# Surrogate-model predictions for possibly hypothetical materials

When amorphous In53Zn19Sn18Ga10 oxide is calculated with ML-r2SCAN (remark: a learned potential made the glass), the static dielectric constant is 15.2.